According to ML-r²SCAN+rVV10 with HSE06 band edges, the TiSe2/ZrSe2 monolayer junction (remark: this method failed a lab check) has an electron barrier of 0.5 eV.